Approximate values from a learned model (not calculations).

ML-r2SCAN run on Y5Fe6 (Cmmm, No. 65) finished: universal anisotropy index = 0.31
ML-r2SCAN+rVV10 run on NbSiSe (P4/nmm, No. 129) finished: universal anisotropy index = 6.0
ML-r2SCAN+rVV10 run on GeBiNiS3 (P2_1/m, No. 11) finished: universal anisotropy index = 3.6
ML-r2SCAN run on FeSbP (Pmn2_1, No. 31) finished: universal anisotropy index = 0.54
ML-r2SCAN run on AgPt6Si (P4/mmm) finished: universal anisotropy index = 0.51
ML-r2SCAN+rVV10 run on CoVSe4 (P-6m2, No. 187) finished: universal anisotropy index = 6.6
ML-r2SCAN run on Y3InFe4Pd16O8 (P6_322, No. 182) finished: universal anisotropy index = 0.203
ML-r2SCAN run on Y5Ir4Sn (P4/mmm, No. 123) finished: universal anisotropy index = 0.284
ML-r2SCAN run on TiPdCu6 (P4/mmm) finished: universal anisotropy index = 1.30
ML-r2SCAN run on Ba5Ta2O10 (Ama2, No. 40) finished: universal anisotropy index = 0.48
ML-r2SCAN run on Ta4WZn3 (Pmmm, No. 47) finished: universal anisotropy index = 1.36
ML-r2SCAN run on ordered Ba0.5Sr0.5ZnCu2Si2 (P-3m1, No. 164) finished: universal anisotropy index = 0.83
ML-r2SCAN+rVV10 run on Ta2CPt2 (R-3m) finished: universal anisotropy index = 1.61
ML-r2SCAN+rVV10 run on Ba2FeHfSe5 (Pnma, No. 62) finished: universal anisotropy index = 0.37
ML-r2SCAN+U run on NiInGaO4 (Imma, No. 74) finished: universal anisotropy index = 0.256
ML-r2SCAN run on YZr4Ru5 (P4/mmm) finished: universal anisotropy index = 0.47
ML-r2SCAN run on AgMn4SnS8 (F-43m, No. 216) finished: universal anisotropy index = 1.88
ML-r2SCAN run on La2Rh4GaSb3 (P-4m2) finished: universal anisotropy index = 0.70
ML-r2SCAN run on Sc4AsS3 (I4/mmm, No. 139) finished: universal anisotropy index = 0.97
ML-r2SCAN run on Ba3Sr2CuO6 (C2) finished: universal anisotropy index = 0.29
ML-r2SCAN run on Ag13Ga2 (P-1, No. 2) finished: universal anisotropy index = 1.83
ML-r2SCAN+rVV10 run on Tl4Sn5S12 (P6_3cm, No. 185) finished: universal anisotropy index = 0.66
ML-r2SCAN run on Sr3Cr(CN)3 (P6_3/m, No. 176) finished: universal anisotropy index = 2.44
ML-r2SCAN run on Ca3Au4Ga7 (C2/m, No. 12) finished: universal anisotropy index = 0.50